compound  space group  case  functional  ΔE_f [eV]
CaZnIrRuO6  R-3, no. 148  Vac(Zn)^× defect, Zn-rich conditions  ML-r²SCAN  2.97
ordered Ti0.875Zr0.125C  Fm-3m, no. 225  Vac(Ti)^× defect, Ti-rich conditions  ML-r²SCAN  7.50
BaSrTe2  R-3m  neutral Te vacancy, Te-rich  ML-r2SCAN+rVV10  4.70
ScO2  P63/mcm  neutral O vacancy, O-rich  ML-r²SCAN  0.33
Na2Zr3GaN3  P6_3/mmc, no. 194  Vac(Zr)^× defect, Zr-rich conditions  ML-r²SCAN  4.08
Sc2NiCu  Fm-3m, no. 225  Vac(Cu)^× defect, Cu-rich conditions  ML-r²SCAN  0.89
BiTa4P2  P42/mnm  neutral Bi vacancy, Bi-rich  ML-r²SCAN  1.55
PrAs3O4  Pm-3n, no. 223  Vac(O)^× defect, O-rich conditions  ML-r²SCAN  3.40
SrAg2O2  I4_1/amd, no. 141  Vac(O)^× defect, O-rich conditions  ML-HSE  2.79
BaAg2Os2  I4/mmm  neutral Os vacancy, Os-rich  ML-r²SCAN  1.26
CaAg2S2  P-3m1, no. 164  Vac(Ag)^× defect, Ag-rich conditions  ML-r²SCAN  0.74
Mg16Ru9  F-43m, no. 216  Vac(Ru)^× defect, Ru-rich conditions  ML-r²SCAN  0.46